Surrogate-model predictions

rock-salt MgO, Be-I pair (Be$_{\mathrm{Mg}}$–I$_{\mathrm{O}}$) by estimated HSE06 → binding energy (positive if they attract) (between neutral defects) 2.21 eV
sinoite (Si$_{2}$N$_{2}$O), N-vacancy pair (N$_{\mathrm{O}}$–V$_{\mathrm{Si}}$) by ML-estimated HSE06 (remark: shallow levels aren't counted) → transition level above valence band (-4/-5) 5.34 eV
alpha-Al$_{2}$O$_{3}$ [R$\bar{3}$c], Cl-Mo pair (Cl$_{\mathrm{O}}$–Mo$_{\mathrm{Al}}$) by surrogate HSE06 → binding energy (positive if they attract) (Cl_O(+1) + Mo_Al(+1) → Cl_O–Mo_Al(+2)) -0.23 eV
rutile GeO$_{2}$, migration of the Cr interstitial, triply positive by surrogate r²SCAN → migration barrier 1.66 eV
hexagonal La$_{2}$O$_{3}$, Ca-H pair (Ca$_{\mathrm{La}}$–H$_{\mathrm{i}}$) by estimated HSE06 (remark: shallow levels aren't counted) → transition level above valence band (+1/0) 0.61 eV
h-BN [P63/mmc], Ag on B's site next to interstitial Li by ML-HSE06 → binding energy (positive if they attract) (Ag_B(0) + Li_i(+1) → Ag_B–Li_i(+1)) 1.45 eV
monoclinic ZrO$_{2}$, migration of the C interstitial, doubly positive by ML-predicted r²SCAN → migration barrier 1.41 eV
rutile SnO$_{2}$, Fe-Zn pair (Fe$_{\mathrm{Sn}}$–Zn$_{\mathrm{Sn}}$) by estimated HSE06 → binding energy (positive if they attract) (Fe_Sn(0) + Zn_Sn(0) → Fe_Sn–Zn_Sn(0)) 1.16 eV
C [Fd-3m], P on C's site next to interstitial Co by ML-estimated HSE06 → binding energy (positive if they attract) (P_C(0) + Co_i(0) → P_C–Co_i(0)) 1.89 eV
HfZrO4 [Pc], Li on Zr's site next to interstitial H, an ordered alloy by estimated HSE06 → binding energy (positive if they attract) (Li_Zr(-3) + H_i(-1) → Li_Zr–H_i(-4)) 0.02 eV
zinc-blende SiGe [F$\bar{4}$3m], P substituting for Si neighboring vanadium substituting for Ge, ordered alloy by estimated HSE06 → binding energy (positive if they attract) (Fermi level at the valence band's top) -0.12 eV
3C-SiC [F$\bar{4}$3m], P-vacancy pair (P$_{\mathrm{Si}}$–V$_{\mathrm{C}}$) by surrogate HSE06 → binding energy (positive if they attract) (between neutral defects) 1.38 eV
alpha-quartz SiO$_{2}$, vacancy on the O sublattice neighboring a vanadium interstitial by estimated HSE06 → binding energy (positive if they attract) (v_O(0) + vanadium_i(+2) → v_O–vanadium_i(+2)) 0.79 eV
HfO$_{2}$ [Pca2$_{1}$], Ba-Hf pair (Ba$_{\mathrm{Hf}}$–Hf$_{\mathrm{O}}$) by surrogate HSE06 (remark: shallow levels aren't counted) → transition level above valence band (-3/-4) 5.67 eV
α-GaN, vacancy-F pair (V$_{\mathrm{N}}$–F$_{\mathrm{i}}$) by ML-predicted HSE06 → binding energy (positive if they attract) (v_N(+1) + F_i(+1) → v_N–F_i(+2)) 2.65 eV
ZnS [F-43m], Re migration by the vacancy mechanism, zinc-blende, on Zn's site, paired with a vacancy of Zn, charge -2 by ML-predicted r²SCAN → migration barrier 1.62 eV